Estimates, from a fitted model

# ML-estimated specific resistance [μΩ·cm]; ML-estimated melting point [K]; ML-estimated Young modulus [GPa]; ML-estimated thermal conductivity [W/(m K)]; ML-estimated shear modulus [GPa]
GeMnTb2 = 240, 1579, 96, 2.4, 38.0
CeSn7Pt2 = 56, 1233, 99, 14, 36.0
Eu2Ge3Ir = 280, 1538, 102, 3.1, 40.9
NiInSe = 61, 1099, 93, 13, 35.5
ScFe3B2 (space group #191) = 78, 1918, 261, 20, 101
LaTe13 (space group Fm-3c) = 121, 809, 41.0, 5.1, 15.6
Nb3Zn3C5 = 77, 1852, 279, 17, 114
Ho0.98Sr0.02 = 100, 1645, 63, 9, 25.9
CeV5Si8 = 123, 1877, 265, 6.1, 109
Cu(NiSe)2 (space group I4/mmm) = 73, 1119, 82, 12, 30.9
Gd(IrGe)2 = 60, 2023, 163, 15, 63
RbNi2S2 = 176, 1243, 52, 4.1, 20.3
GdAl0.7Si1.3 (space group #141) = 73, 1689, 134, 14, 55
Al3Ni = 17.6, 1269, 171, 46, 66
Eu0.96Ca0.04Fe2As2 = 484, 1411, 84, 3.0, 33.2
CoCuRu = 23.9, 1390, 230, 36, 84